Machine-learning estimates, not calculations

Task: estimate the ML-r²SCAN+rVV10 result for the tetragonal CrO2(101)/tetragonal TaBO4(110) interface (remark: this method failed a lab check: work of separation).
Answer: work of separation 1.7 J/m²

Task: estimate the ML-r²SCAN+rVV10 result for C2/m Ni3Sn4(001) on Cmcm ScGe(001).
Answer: work of separation 1.91 J/m²

Task: estimate the ML-r²SCAN+rVV10 result for Immm V3B4(001) on P4132 Mo3Al2C(100).
Answer: work of separation 5.6 J/m²

Task: estimate the ML-r²SCAN+rVV10 result for the cubic ZrC(100)/rhombohedral RbLaO2(0001) interface (remark: this method failed a lab check: work of separation).
Answer: work of separation 0.28 J/m²

Q: What does ML-r²SCAN+rVV10 give for the hexagonal YB2(10-11)/rhombohedral LiPb(11-20) interface?
A: The work of separation is 1.42 J/m².

Q: What does ML-r²SCAN+rVV10 give for Fm-3m NdTe(100) on Fm-3m ZrO2(111) (remark: this method failed a lab check: work of separation)?
A: The work of separation is 0.76 J/m².

Q: What does ML-r²SCAN+rVV10 give for the cubic Co2FeGa(111)/tetragonal YSi2(001) interface?
A: The work of separation is 4.65 J/m².

Task: estimate the ML-r²SCAN+rVV10 result for the tetragonal TiAl3(001)/cubic MgAg(100) interface.
Answer: work of separation 2.31 J/m²

Q: What does ML-r²SCAN+rVV10 give for the tetragonal ZnP2(001)/tetragonal RbAlF4(001) interface?
A: The work of separation is 0.18 J/m².

Task: estimate the ML-r²SCAN+rVV10 result for the orthorhombic SrRuO3(010)/tetragonal In(101) interface.
Answer: work of separation 1.75 J/m²

Q: What does ML-r²SCAN+rVV10 give for Ce(111) on LaInO3(010) (orthorhombic perovskite structure) (remark: this method failed a lab check: a work of adhesion's change between two substrates)?
A: The work of separation is 3.84 J/m².

Q: What does ML-r²SCAN+rVV10 give for the cubic V(111)/hexagonal Si3N4(10-10) interface (remark: this method failed a lab check: work of separation)?
A: The work of separation is 3.58 J/m².

Q: What does ML-r²SCAN+rVV10 give for the tetragonal WB(001)/trigonal BaMg2P2(10-11) interface (remark: this method failed a lab check: work of separation)?
A: The work of separation is 1.03 J/m².

Q: What does ML-r²SCAN+rVV10 give for Al(001) on MoN(10−10) (δ-MoN structure) (remark: this method has passed no lab check, and failed one on pairs that react)?
A: The work of separation is 2.36 J/m².

Task: estimate the ML-r²SCAN+rVV10 result for the tetragonal NbP(101)/tetragonal ZrH2(101) interface.
Answer: work of separation 2.61 J/m²

Q: What does ML-r²SCAN+rVV10 give for the trigonal Ba3MgNb2O9(0001)/cubic SiGe(110) interface?
A: The work of separation is 1.12 J/m².

Q: What does ML-r²SCAN+rVV10 give for the cubic HfRu(111)/orthorhombic Sr3As4(010) interface (remark: this method failed a lab check: work of separation)?
A: The work of separation is 2.49 J/m².

Task: estimate the ML-r²SCAN+rVV10 result for Fd-3m Si(110) on Pm-3m Na3OCl(110).
Answer: work of separation 1.24 J/m²

Task: estimate the ML-r²SCAN+rVV10 result for P4/mbm YB4(001) on R-3m BaTiF6(01-12) (remark: this method failed a lab check: work of separation).
Answer: work of separation 1.42 J/m²

Q: What does ML-r²SCAN+rVV10 give for the hexagonal Ru(0001)/cubic InP(111)A interface (remark: this method failed a lab check: work of separation)?
A: The work of separation is 3.46 J/m².

Task: estimate the ML-r²SCAN+rVV10 result for P6/mmm SrPd5(0001) on Fm-3m Cu(100).
Answer: work of separation 3.63 J/m²

Task: estimate the ML-r²SCAN+rVV10 result for the cubic TiRu(111)/tetragonal MgH2(100) interface (remark: this method failed a lab check: work of separation).
Answer: work of separation 2.52 J/m²

Q: What does ML-r²SCAN+rVV10 give for the cubic CaSe(100)/tetragonal ZnGa2Te4(001) interface?
A: The work of separation is 0.76 J/m².

Q: What does ML-r²SCAN+rVV10 give for the cubic LaS(100)/cubic GaAs(110) interface (remark: this method failed a lab check: work of separation)?
A: The work of separation is 1.15 J/m².